BaCaTi2O6 in No. 63 by ML-G0W0 with spin-orbit coupling => estimated band gap 3.64 eV
Hg2GeO4 in No. 62 by ML-HSE06 => estimated band gap 1.95 eV
RhIr2Sn3 in No. 62 by ML-HSE06 => estimated band gap 0.00 eV
Ba2HoTaO6 in No. 87 by ML-HSE06 (remark: 4f levels left out) => estimated band gap 5.14 eV
Sr4MnFe4Pt3O24 in No. 43 by ML-HSE06 => estimated band gap 0.33 eV
RaZnBi2 in No. 139 by ML-HSE06 => estimated band gap 0.00 eV
Pd4TiIr2O12 in No. 186 by ML-HSE06 => estimated band gap 0.00 eV
LiMg2NTe in No. 123 by ML-HSE06 => estimated band gap 1.84 eV
C18H13N3O3 in No. 2 by ML-HSE06 => estimated band gap 2.88 eV
C4H8Li2O8 in No. 2 by ML-HSE06 => estimated band gap 6.44 eV
K6Li2CeO6 in No. 148 by ML-HSE06 => estimated band gap 3.95 eV
Bi3Ga4S4 in No. 99 by ML-HSE06 => estimated band gap 0.00 eV
RbTlWS4 in No. 11 by ML-HSE06 => estimated band gap 2.76 eV
Rb2PtB2 in P-3m1 by an ML model of an optimally tuned hybrid with spin-orbit coupling => estimated band gap 1.47 eV
FePd2B2 in No. 12 by ML-HSE06 => estimated band gap 0.00 eV
MnInGaO4 in No. 74 by ML-HSE06 => estimated band gap 1.63 eV
Fr3CsK8In4Cl16 in No. 2 by ML-HSE06 => estimated band gap 4.01 eV
CuAuSeS3 in No. 11 by ML-HSE06 => estimated band gap 0.89 eV
Au18NSe35 in No. 156 by an ML model of an optimally tuned hybrid with spin-orbit coupling => estimated band gap 0.65 eV
Rb2KInCl4 in No. 10 by ML-HSE06 => estimated band gap 4.20 eV
Ag2GaGePS3 in No. 8 by ML-DD-r2SCANH with spin-orbit coupling => estimated band gap 1.58 eV
Sn2SiO6 in No. 136 by ML-G0W0 with spin-orbit coupling => estimated band gap 4.36 eV
GaPS2Cl4 in Pnma by ML-HSE06 => estimated band gap 3.85 eV
UCo2Si2 in I4/mmm by ML-HSE06 => estimated band gap 0.00 eV
NiTcO3 in R-3 by ML-HSE06 => estimated band gap 3.03 eV
Cr3RhS6 in No. 148 by ML-DD-RSH-CAM => estimated band gap 0.96 eV
CaB15Be16S32 in No. 119 by ML-HSEsol => estimated band gap 0.62 eV
BaSnS3 in Pccm by an ML model of an optimally tuned hybrid with spin-orbit coupling => estimated band gap 1.98 eV
Sr2MoRuO6 in No. 225 by ML-HSE06 => estimated band gap 0.83 eV
Li2Se in P21/m by ML-HSE06 => estimated band gap 3.83 eV
AgSrAlWO6 in No. 186 by ML-HSE06 => estimated band gap 3.64 eV
K2Be3Ga2Se4S3 in No. 1 by ML-HSE06 => estimated band gap 3.74 eV